Formula & Theory & Remark & Result \\
\hline
In0.25Ga0.75Sb/InAs on In0.125Al0.875Sb(001) & ML-HSE06 + spin-orbit coupling & this method failed a lab check & CBO (InAs − In$_{0.25}$Ga$_{0.75}$Sb) -0.72 eV \\
junction between In$_{0.375}$Ga$_{0.625}$As$_{0.0625}$Sb$_{0.9375}$ and MgS$_{1-x}$Te$_{x}$ (x = 0.375), pseudomorphic on InP(001) & ML-HSE06 + spin-orbit coupling & this method failed a lab check & CBO (MgS$_{0.625}$Te$_{0.375}$ − In$_{0.375}$Ga$_{0.625}$As$_{0.0625}$Sb$_{0.9375}$) 0.55 eV \\
junction between In$_{0.25}$Ga$_{0.75}$As$_{0.0625}$Sb$_{0.9375}$ and InP, pseudomorphic on GaSb(001) & ML-HSE06 + spin-orbit coupling & this method failed a lab check & CBO (InP − In$_{0.25}$Ga$_{0.75}$As$_{0.0625}$Sb$_{0.9375}$) -0.26 eV \\
junction between In$_{0.6875}$Al$_{0.3125}$As$_{0.5}$P$_{0.5}$ and In$_{x}$Al$_{1-x}$P (x = 0.5625), pseudomorphic on GaP$_{0.3125}$Sb$_{0.6875}$(001) & ML-HSE06 + spin-orbit coupling & this method failed a lab check & CBO (In$_{0.5625}$Al$_{0.4375}$P − In$_{0.6875}$Al$_{0.3125}$As$_{0.5}$P$_{0.5}$) 0.20 eV \\
Hg0.125Zn0.875Se0.3125Te0.6875/AlAs0.5625Sb0.4375 on GaSb(001) & ML-HSE06 + spin-orbit coupling & this method failed a lab check & CBO (AlAs$_{0.5625}$Sb$_{0.4375}$ − Hg$_{0.125}$Zn$_{0.875}$Se$_{0.3125}$Te$_{0.6875}$) 0.16 eV \\
In0.0625Ga0.9375As/In0.5625Ga0.4375P on GaAs(001) & ML-HSE06 + spin-orbit coupling & this method failed a lab check & CBO (In$_{0.5625}$Ga$_{0.4375}$P − In$_{0.0625}$Ga$_{0.9375}$As) 0.20 eV \\
GaAs0.0625P0.3125Sb0.625/Al0.5Ga0.5As0.25P0.75 on GaAs(001) & ML-HSE06 + spin-orbit coupling & this method failed a lab check & CBO (Al$_{0.5}$Ga$_{0.5}$As$_{0.25}$P$_{0.75}$ − GaAs$_{0.0625}$P$_{0.3125}$Sb$_{0.625}$) -0.26 eV \\
junction between In$_{0.4375}$Al$_{0.4375}$Ga$_{0.125}$P$_{0.625}$Sb$_{0.375}$ and Al$_{0.3125}$Ga$_{0.6875}$As$_{0.75}$Sb$_{0.25}$, pseudomorphic on InP(001) & ML-HSE06 + spin-orbit coupling & this method failed a lab check & CBO (Al$_{0.3125}$Ga$_{0.6875}$As$_{0.75}$Sb$_{0.25}$ − In$_{0.4375}$Al$_{0.4375}$Ga$_{0.125}$P$_{0.625}$Sb$_{0.375}$) -0.27 eV \\
junction between In$_{0.3125}$Ga$_{0.6875}$As$_{0.75}$P$_{0.25}$ and In$_{0.5}$Al$_{0.375}$Ga$_{0.125}$P, pseudomorphic on InP(001) & ML-HSE06 + spin-orbit coupling & this method failed a lab check & CBO (In$_{0.5}$Al$_{0.375}$Ga$_{0.125}$P − In$_{0.3125}$Ga$_{0.6875}$As$_{0.75}$P$_{0.25}$) 0.51 eV \\
junction between In$_{0.0625}$Al$_{0.25}$Ga$_{0.6875}$N and Al$_{x}$Ga$_{1-x}$N (x = 0.3125), pseudomorphic on Al$_{0.1875}$Ga$_{0.8125}$N(0001) & ML-HSE06 + spin-orbit coupling & this method failed a lab check & CBO (Al$_{0.3125}$Ga$_{0.6875}$N − In$_{0.0625}$Al$_{0.25}$Ga$_{0.6875}$N) 0.27 eV \\
AlAs0.0625Sb0.9375/Zn0.8125Mg0.1875Te on In0.0625Ga0.9375As(001) & ML-HSE06 + spin-orbit coupling & this method failed a lab check & CBO (Zn$_{0.8125}$Mg$_{0.1875}$Te − AlAs$_{0.0625}$Sb$_{0.9375}$) 0.36 eV \\
junction between In$_{x}$Ga$_{1-x}$As (x = 0.9375) and In$_{x}$Ga$_{1-x}$Sb (x = 0.5), pseudomorphic on InP(001) & ML-HSE06 + spin-orbit coupling & this method failed a lab check & CBO (In$_{0.5}$Ga$_{0.5}$Sb − In$_{0.9375}$Ga$_{0.0625}$As) 0.78 eV \\
Al0.25Ga0.75As/InAs on In0.25Ga0.75As(001) & ML-HSE06 + spin-orbit coupling & this method failed a lab check & CBO (InAs − Al$_{0.25}$Ga$_{0.75}$As) -0.70 eV \\
In0.625Al0.375As0.4375Sb0.5625/Hg0.3125Zn0.0625Cd0.625S on InAs(001) & ML-HSE06 + spin-orbit coupling & this method failed a lab check & CBO (Hg$_{0.3125}$Zn$_{0.0625}$Cd$_{0.625}$S − In$_{0.625}$Al$_{0.375}$As$_{0.4375}$Sb$_{0.5625}$) -0.71 eV \\
junction between AlAs$_{1-x}$Sb$_{x}$ (x = 0.9375) and In$_{0.4375}$Al$_{0.5625}$As$_{0.125}$Sb$_{0.875}$, pseudomorphic on GaSb(001) & ML-HSE06 + spin-orbit coupling & this method failed a lab check & CBO (In$_{0.4375}$Al$_{0.5625}$As$_{0.125}$Sb$_{0.875}$ − AlAs$_{0.0625}$Sb$_{0.9375}$) -0.12 eV \\
junction between In$_{0.25}$Al$_{0.625}$Ga$_{0.125}$N and In$_{x}$Al$_{1-x}$N (x = 0.25), pseudomorphic on MgO(0001) & ML-HSE06 + spin-orbit coupling & this method failed a lab check & CBO (In$_{0.25}$Al$_{0.75}$N − In$_{0.25}$Al$_{0.625}$Ga$_{0.125}$N) 0.09 eV \\
junction between MgS$_{0.5625}$Se$_{0.3125}$Te$_{0.125}$ and In$_{0.625}$Al$_{0.1875}$Ga$_{0.1875}$As, pseudomorphic on InP(110) & ML-HSE06 + spin-orbit coupling & this method failed a lab check & CBO (In$_{0.625}$Al$_{0.1875}$Ga$_{0.1875}$As − MgS$_{0.5625}$Se$_{0.3125}$Te$_{0.125}$) -0.84 eV \\
junction between Zn$_{x}$Cd$_{1-x}$Se (x = 0.5625) and InAs$_{1-x}$P$_{x}$ (x = 0.6875), pseudomorphic on AlAs(001) & ML-HSE06 + spin-orbit coupling & this method failed a lab check & CBO (InAs$_{0.3125}$P$_{0.6875}$ − Zn$_{0.5625}$Cd$_{0.4375}$Se) -0.07 eV \\
junction between Al$_{x}$Ga$_{1-x}$P (x = 0.375) and Al$_{x}$Ga$_{1-x}$P (x = 0.625), pseudomorphic on GaP(001) & ML-HSE06 + spin-orbit coupling & this method failed a lab check & CBO (Al$_{0.625}$Ga$_{0.375}$P − Al$_{0.375}$Ga$_{0.625}$P) -0.16 eV \\
In0.5625Al0.1875Ga0.25As/In0.6875Ga0.3125As0.5P0.5 on InP(001) & ML-HSE06 + spin-orbit coupling & this method failed a lab check & CBO (In$_{0.6875}$Ga$_{0.3125}$As$_{0.5}$P$_{0.5}$ − In$_{0.5625}$Al$_{0.1875}$Ga$_{0.25}$As) -0.02 eV \\
junction between In$_{x}$Ga$_{1-x}$As (x = 0.8125) and Hg$_{x}$Cd$_{1-x}$S (x = 0.0625), pseudomorphic on InP(001) & ML-HSE06 + spin-orbit coupling & this method failed a lab check & CBO (Hg$_{0.0625}$Cd$_{0.9375}$S − In$_{0.8125}$Ga$_{0.1875}$As) 0.17 eV \\
junction between InAs$_{1-x}$P$_{x}$ (x = 0.8125) and GaAs$_{1-x}$Sb$_{x}$ (x = 0.125), pseudomorphic on InP(001) & ML-HSE06 + spin-orbit coupling & this method failed a lab check & CBO (GaAs$_{0.875}$Sb$_{0.125}$ − InAs$_{0.1875}$P$_{0.8125}$) -0.04 eV \\
junction between Zn$_{x}$Cd$_{1-x}$S (x = 0.875) and ZnS$_{1-x}$Se$_{x}$ (x = 0.125), pseudomorphic on GaAs(001) & ML-HSE06 + spin-orbit coupling & this method failed a lab check & CBO (ZnS$_{0.875}$Se$_{0.125}$ − Zn$_{0.875}$Cd$_{0.125}$S) 0.11 eV \\
junction between In$_{x}$Ga$_{1-x}$As (x = 0.25) and Hg$_{0.4375}$Zn$_{0.25}$Cd$_{0.125}$Mg$_{0.1875}$Se, pseudomorphic on InP(001) & ML-HSE06 + spin-orbit coupling & this method failed a lab check & CBO (Hg$_{0.4375}$Zn$_{0.25}$Cd$_{0.125}$Mg$_{0.1875}$Se − In$_{0.25}$Ga$_{0.75}$As) -0.24 eV \\
junction between In$_{0.25}$Ga$_{0.75}$As$_{0.3125}$Sb$_{0.6875}$ and AlSb, pseudomorphic on In$_{0.125}$Al$_{0.875}$Sb(001) & ML-HSE06 + spin-orbit coupling & this method failed a lab check & CBO (AlSb − In$_{0.25}$Ga$_{0.75}$As$_{0.3125}$Sb$_{0.6875}$) 0.98 eV \\
junction between In$_{0.5625}$Ga$_{0.4375}$As$_{0.0625}$Sb$_{0.9375}$ and InP, pseudomorphic on AlAs$_{0.25}$Sb$_{0.75}$(001) & ML-HSE06 + spin-orbit coupling & this method failed a lab check & CBO (InP − In$_{0.5625}$Ga$_{0.4375}$As$_{0.0625}$Sb$_{0.9375}$) -0.26 eV \\
junction between ZnSe and AlAs, pseudomorphic on Zn$_{0.9375}$Cd$_{0.0625}$S(001) & ML-HSE06 + spin-orbit coupling & this method failed a lab check & CBO (AlAs − ZnSe) -0.27 eV \\
junction between ZnO and In$_{0.3125}$Al$_{0.5625}$Ga$_{0.125}$N, pseudomorphic on In$_{0.125}$Ga$_{0.875}$N(10$\bar{1}$0) & ML-HSE06 + spin-orbit coupling & this method failed a lab check & CBO (In$_{0.3125}$Al$_{0.5625}$Ga$_{0.125}$N − ZnO) 0.11 eV \\
Hg0.375Mg0.625Se/In0.0625Ga0.9375Sb on GaSb(110) & ML-HSE06 + spin-orbit coupling & this method failed a lab check & CBO (In$_{0.0625}$Ga$_{0.9375}$Sb − Hg$_{0.375}$Mg$_{0.625}$Se) 0.51 eV \\
junction between In$_{0.75}$Al$_{0.25}$As$_{0.3125}$P$_{0.125}$Sb$_{0.5625}$ and MgTe, pseudomorphic on CdTe(001) & ML-HSE06 + spin-orbit coupling & this method failed a lab check & CBO (MgTe − In$_{0.75}$Al$_{0.25}$As$_{0.3125}$P$_{0.125}$Sb$_{0.5625}$) 1.41 eV \\
junction between InAs and Al$_{x}$Ga$_{1-x}$Sb (x = 0.75), pseudomorphic on In$_{0.625}$Al$_{0.375}$As(001) & ML-HSE06 + spin-orbit coupling & this method failed a lab check & CBO (Al$_{0.75}$Ga$_{0.25}$Sb − InAs) 1.14 eV \\
junction between Si$_{1-x}$Ge$_{x}$ (x = 0.6875) and Si$_{1-x}$Ge$_{x}$ (x = 0.78125), pseudomorphic on Si$_{0.125}$Ge$_{0.875}$(001) & ML-HSE06 + spin-orbit coupling & this method failed a lab check & CBO (Si$_{0.21875}$Ge$_{0.78125}$ − Si$_{0.3125}$Ge$_{0.6875}$) 0.10 eV \\